Approximate values: calculated results with some random noise added.

Question: For the Ni2B(101)/BaMgF4(010) interface (remark: this method failed a lab check: a barrier's change between two metals on one substrate), what is the p-type Schottky barrier in approximate r2SCAN+rVV10 with HSE06 band edges? Answer: about 5.9 eV.
For the BaMoO3(100)/Ba2HfS4(001) interface (remark: this method failed a lab check: a barrier's change between two metals on one substrate), the approximate r2SCAN+rVV10 with HSE06 band edges p-type Schottky barrier is 2.0 eV.
Turning to a V contact on InP(001) (remark: this method failed a lab check: a barrier's change between two contacts on one III–V crystal; this method failed a lab check: a barrier's change between two nitrides or other such compounds on Si or Ge), the approximate r2SCAN with HSE06 band edges p-type Schottky barrier amounts to about 0.58 eV.
Evaluating the p-type Schottky barrier for a Hf2Ga contact on In2AsP(001) (remark: this method failed its lab check) with approximate r2SCAN with HSE06 band edges gives 0.71 eV.
Estimated p-type Schottky barrier for Lu3Si5 on Si(111), with segregated Se (remark: this method failed its lab check) (approximate r2SCAN with HSE06 band edges): about 1.19 eV.
Going by approximate r2SCAN+rVV10 with HSE06 band edges, the p-type Schottky barrier for the YB12(110)/InNbO4(110) interface (remark: this method failed a lab check: a barrier's change between two metals on one substrate) should be 3.87 eV.
Within approximate r2SCAN with HSE06 band edges, the p-type Schottky barrier for a Cr3Ge contact on 3C-SiC(001) (remark: this method failed its lab check) comes to about 2.37 eV.
For a system consisting of PtSb on AlGaAs2(001) (remark: this method failed its lab check), the approximate r2SCAN with HSE06 band edges p-type Schottky barrier is about 1.0 eV.
Question: For the Td-MoTe2–ML ZrS2 interface (remark: this method failed a lab check: a barrier's change between two contacts, against spectra), what is the p-type Schottky barrier in approximate r2SCAN+rVV10 with HSE06 band edges? Answer: 1.8 eV.
For the p-type Schottky barrier for the In(101)/LaInO3(110) interface (remark: this method failed a lab check: a barrier's change between two metals on one substrate), the approximate r2SCAN+rVV10 with HSE06 band edges value is 2.61 eV.
The table lists the approximate r2SCAN+rVV10 with HSE06 band edges p-type Schottky barrier for the TiAl(101)/LiO(10-10) interface (remark: this method failed a lab check: a barrier's change between two metals on one substrate) as about 2.17 eV.
